Estimates from a network trained on simulations for possibly hypothetical materials (not simulated directly):

ML-r²SCAN run on Co3 P4 Ru1 Te4 (Pnn2), at a temperature of 300 K finished: thermal-conductivity-weighted median phonon lifetime = 24 ps
ML-r2SCAN+rVV10 run on Al2 Au1 Mg2 Sn1 Te6 (P2) finished: daylight transmission at 10 nm thickness = 59 %
ML-r²SCAN run on Y₂NiZn₇ intermetallic (P-4m2) finished: cohesive energy per atom with spin-orbit coupling (SOC) = 2.6 eV per atom
ML-r²SCAN run on manganese vanadium selenide Mn₅V₄Se₄ (C2/m) finished: charge-current spin polarization P_j = 1 %